All results below come from a machine-learned surrogate that estimates what the named method would give; none is a calculation or measurement. Some random noise has been added.

The value we adopt for the ML-predicted DFT-HSE06 binding energy E$_b$ for neutral defects (> 0 is attractive) of an As$_{Al}$-Te$_{O}$ pair in alpha-Al$_2$O$_3$ (R$\bar{3}$c, rhombohedral) is about 1.14 eV.
The binding energy E_b (neutral defects, > 0 is attractive) for Mn on Ti's site next to Ta on Ti's site in anatase TiO2 (I41/amd), according to ML-predicted DFT-HSE06, is 2.9 eV.
[ML-predicted DFT-HSE06] The E_bind for neutral defects (positive = bound) for the In_{Zn}–F_{i} pair in cubic zinc telluride is 2.66 eV.
Density functional theory with ML-predicted DFT-HSE06 puts the binding energy of the complex for neutral defects (isolated defects minus complex) for N on Te's site next to Ni on Cd's site in zinc-blende CdTe (F-43m) at about 1.1 eV.
[ML-predicted DFT-HSE06] The binding energy for neutral defects (positive = bound) for a boron–manganese defect pair (B$_{i}$–Mn$_{i}$) in gallium(III) antimonide-I is about 2.6 eV.
The ML-predicted DFT-HSE06 result for the association energy for neutral defects (energy cost of separating the pair) of the Liᵢ–Va(Ge) center in rutile germania is 5.60 eV.
